Q: What does ML-r²SCAN+rVV10 give for Rb2Na3CuAs2 (space group P63/mmc)?
A: The Poisson ratio is 0.276.

Q: What does ML-DFT (r2SCAN) give for Bi₄Mn₃Sn (space group #47)?
A: The Poisson ratio is 0.306.

Task: estimate the ML-DFT (r2SCAN) result for ThNi₁₂Ir₄Pd₁₁ (space group #25).
Answer: Poisson ratio 0.331

Q: What does ML-DFT (r2SCAN) give for Ir7Zn (space group Fm-3m)?
A: The Poisson ratio is 0.265.

Q: What does ML-r²SCAN+U give for Sr₄La₆Zn₅Ni₅I₁₂O₁₈ (space group #147)?
A: The Poisson ratio is 0.292.

Q: What does ML-DFT (r2SCAN) give for SrIr5Ge2 (space group Immm)?
A: The Poisson ratio is 0.313.

Task: estimate the ML-DFT (r2SCAN) result for ScMg₂Ti (space group #63).
Answer: Poisson ratio 0.258

Task: estimate the ML-DFT (r2SCAN) result for TlBS₂O₈ (space group #126).
Answer: Poisson ratio 0.278

Q: What does ML-DFT (r2SCAN) give for ScMgPd (space group Cmcm)?
A: The Poisson ratio is 0.324.

Task: estimate the ML-r²SCAN+U result for Tl₄Fe₂Ag₄O₇ (space group #14).
Answer: Poisson ratio 0.354

Task: estimate the ML-DFT (r2SCAN) result for Ta₂₁Fe₆SiC₆ (space group #47).
Answer: Poisson ratio 0.275

Q: What does ML-DFT (r2SCAN) give for SrPdGa2P (space group Cmcm)?
A: The Poisson ratio is 0.302.

Task: estimate the ML-DFT (r2SCAN) result for GdPd₂Ge₂C (space group #139).
Answer: Poisson ratio 0.351

Task: estimate the ML-DFT (r2SCAN) result for ordered Ba₀.₂Ca₀.₈Au (space group #123).
Answer: Poisson ratio 0.324

Q: What does ML-r²SCAN+rVV10 give for Sr(NH3)2F2 (space group P21/c)?
A: The Poisson ratio is 0.316.

Task: estimate the ML-DFT (r2SCAN) result for SrZrPd₂As₂ (space group #146).
Answer: Poisson ratio 0.348

Q: What does ML-DFT (r2SCAN) give for Ca4Ag2Au (space group C2)?
A: The Poisson ratio is 0.337.

Q: What does ML-DFT (r2SCAN) give for LaCuGa₂ (space group #63)?
A: The Poisson ratio is 0.269.

Task: estimate the ML-r²SCAN+rVV10 result for Sr₃AsSb (space group #14).
Answer: Poisson ratio 0.258

Task: estimate the ML-DFT (r2SCAN) result for Sr₇Ca₉Cu₆As₂ (space group #162).
Answer: Poisson ratio 0.299

Q: What does ML-DFT (r2SCAN) give for Ba₃Nb₄O₁₂F₂ (space group #166)?
A: The Poisson ratio is 0.261.

Task: estimate the ML-DFT (r2SCAN) result for Mg5PdZn4 (space group P4/mmm).
Answer: Poisson ratio 0.310

Task: estimate the ML-DFT (r2SCAN) result for Mg₁₅Rh (space group #187).
Answer: Poisson ratio 0.258

Task: estimate the ML-DFT (r2SCAN) result for YBO₃ (space group #11).
Answer: Poisson ratio 0.305

Q: What does ML-DFT (r2SCAN) give for Ta5WCrC5 (space group Pm)?
A: The Poisson ratio is 0.242.

Task: estimate the ML-DFT (r2SCAN) result for Zn2CdInSb3S9 (space group P21/c).
Answer: Poisson ratio 0.266

Task: estimate the ML-DFT (r2SCAN) result for YInV₂O₈ (space group #119).
Answer: Poisson ratio 0.342

Q: What does ML-DFT (r2SCAN) give for Zr₃Mg₂Cu₂ (space group #12)?
A: The Poisson ratio is 0.322.

Task: estimate the ML-DFT (r2SCAN) result for La₂Pt₄Ga₃As (space group #115).
Answer: Poisson ratio 0.427

Task: estimate the ML-r²SCAN+rVV10 result for C₁₄H₃₀O₂₂S₂Zn (space group #2).
Answer: Poisson ratio 0.320

Task: estimate the ML-DFT (r2SCAN) result for Ca2PtIn6 (space group P-3m1).
Answer: Poisson ratio 0.385

Q: What does ML-DFT (r2SCAN) give for LaIrPd (space group Imma)?
A: The Poisson ratio is 0.356.